A fitted model's guesses for materials that may not exist

ML-DFT (r2SCAN) run on monoclinic Y4PtPS2 (space group P2/m) finished: plasma energy ħω_p = 2.87 eV
ML-DFT (r2SCAN) run on monoclinic Mg2Pb (space group C2/m) finished: plasma energy ħω_p = 5.29 eV
ML-DFT (r2SCAN) run on V9Re2Pt14Rh6 (space group C2/m) finished: plasma energy ħω_p = 2.76 eV
ML-DFT (r2SCAN) run on AcRhSi3 (space group C2/m) finished: plasma energy ħω_p = 3.38 eV
ML-DFT (r2SCAN) run on tetragonal Sc4FePd3 (space group P4/mmm) finished: plasma energy ħω_p = 4.97 eV
ML-DFT (r2SCAN) run on tetragonal Nb4ScCo (space group I422) finished: plasma energy ħω_p = 3.03 eV
ML-r2SCAN, from the Fermi surface run on orthorhombic HfCo4Hg (space group Fmmm) finished: mean plasma frequency = 3.64 eV
ML-DFT (r2SCAN) run on V5Al3 (space group I4/mcm) finished: plasma energy ħω_p = 1.61 eV
ML-DFT (r2SCAN) run on BiV7 (space group Fm-3m) finished: plasma energy ħω_p = 3.04 eV
ML-DFT (r2SCAN) run on monoclinic Ti2V4Si3 (space group C2/m) finished: plasma energy ħω_p = 2.23 eV
ML-DFT (r2SCAN) run on monoclinic Fe3NiPt12Rh2 (space group C2/m) finished: plasma energy ħω_p = 3.96 eV
ML-DFT (r2SCAN) run on FeCu6Sn2Pd4Pt3 (space group P4/mmm) finished: plasma energy ħω_p = 4.17 eV